Surrogate-model predictions

- Ce(111)/YTaO4(010) (M′-fergusonite type) stack: estimated r2SCAN+rVV10 (remark: this method failed a lab check: a work of adhesion's change between two substrates) work of separation W_sep 1.3 J m-2
- Sn(100)/Nb2C(01−12) (anti-CdI2 type) stack: estimated r2SCAN+rVV10 (remark: this method has passed no lab check, and failed one on pairs that react) work of separation W_sep 2.5 J m-2
- Fm-3m Pb(111) on Im-3m Cs(110): estimated r2SCAN+rVV10 work of separation W_sep 0.6 J m-2
- Fm-3m KI(100) on P-4m2 Ga2AsP(001) [zincblende (100)]: estimated r2SCAN+rVV10 work of separation W_sep 0.3 J m-2
- Fm-3m TbTe(100) on Amm2 BaTiO3(010): estimated r2SCAN+rVV10 (remark: this method failed a lab check: work of separation) work of separation W_sep 1 J m-2
- Pnma Ni2Si(001) on P4/mbm Hf3Ge2(100): estimated r2SCAN+rVV10 work of separation W_sep 4.3 J m-2
- R-3c Ti2O3(0001) on Pnma GeSe(100): estimated r2SCAN+rVV10 (remark: this method failed a lab check: work of separation) work of separation W_sep 1.3 J m-2
- I4/mmm HfH2(101) on I-43d Y2C3(110): estimated r2SCAN+rVV10 work of separation W_sep 1.7 J m-2
- Pm-3m TiRu(110) on P42/ncm AuBr(001): estimated r2SCAN+rVV10 (remark: this method failed a lab check: work of separation) work of separation W_sep 1.7 J m-2
- Rh(111)/Si-terminated RuSi(111) (caesium chloride type) stack: estimated r2SCAN+rVV10 (remark: this method has passed no lab check, and failed one on pairs that react) work of separation W_sep 4.6 J m-2
- Pm-3m LaPd3(111) on Pm-3m SrMg(100): estimated r2SCAN+rVV10 work of separation W_sep 2 J m-2
- Fd-3m YRh2(111) on Fm-3m AgCl(100): estimated r2SCAN+rVV10 (remark: this method failed a lab check: work of separation) work of separation W_sep 2.4 J m-2